Estimated by a model fitted to DFT

ML-predicted r2SCAN+rVV10 run on cubic V₃Sb(110)/trigonal GeO₂(101̄1) interface (remark: this method failed a lab check: work of separation) finished: work of separation = 3.63 J/m²
ML-predicted r2SCAN+rVV10 run on hexagonal Ru(0001)/Chevrel-phase Mo₃Te₄(112̄0) interface finished: work of separation = 2.37 J/m²
ML-predicted r2SCAN+rVV10 run on CsCl-type SmRh(110)/zinc-blende ZnTe(110) interface (remark: this method failed a lab check: work of separation) finished: work of separation = 1.52 J/m²
ML-predicted r2SCAN+rVV10 run on orthorhombic Hf₃AlN(001)/bcc Li(110) interface finished: work of separation = 1.92 J/m²
ML-predicted r2SCAN+rVV10 run on bcc Cr(100)/hexagonal ZrB₂(101̄1) interface finished: work of separation = 3.82 J/m²
ML-predicted r2SCAN+rVV10 run on Pnma Cr3C(011) on P-3m1 TiSe2(0001) finished: work of separation = 2.16 J/m²
ML-predicted r2SCAN+rVV10 run on tetragonal Zr₂Ni(101)/cubic LaSe(100) interface finished: work of separation = 1.83 J/m²
ML-predicted r2SCAN+rVV10 run on Zn(0001) bonded to rutile-structured IrO₂(101) (remark: this method has passed no lab check, and failed one on pairs that react) finished: work of separation = 2.16 J/m²
ML-predicted r2SCAN+rVV10 run on TiN(001) bonded to B-type pentoxide-structured Ta₂O₅(110) (remark: this method failed a lab check: a work of adhesion's change between two substrates) finished: work of separation = 1.56 J/m²
ML-predicted r2SCAN+rVV10 run on Fd-3m LaMg2(100) on Fm-3m NaI(110) (remark: this method failed a lab check: work of separation) finished: work of separation = 0.52 J/m²
ML-predicted r2SCAN+rVV10 run on P6/mmm YB2(10-10) on Pm-3m FeCo(110) finished: work of separation = 5.06 J/m²
ML-predicted r2SCAN+rVV10 run on orthorhombic GeSe(001)/cubic RbF(100) interface finished: work of separation = 0.2 J/m²
ML-predicted r2SCAN+rVV10 run on stannite Cu₂CdGeTe₄(001)/cubic CsAu(100) interface finished: work of separation = 0.7 J/m²
ML-predicted r2SCAN+rVV10 run on Cmcm YGe3(010) on Fm-3m CeO2(111) (remark: this method failed a lab check: work of separation) finished: work of separation = 2.27 J/m²
ML-predicted r2SCAN+rVV10 run on cubic LaPb₃(100)/cubic BN(100) interface (remark: this method failed a lab check: work of separation) finished: work of separation = 1.89 J/m²
ML-predicted r2SCAN+rVV10 run on Im-3m Ra(110) on C2/m AlNbO4(001) (remark: this method failed a lab check: work of separation) finished: work of separation = 0.79 J/m²